Values estimated by a neural network for known or invented materials:

Within ML-r²SCAN, MgScAlO4 in R3m, #160 is found to have an effective hole mass of 2.9 m0.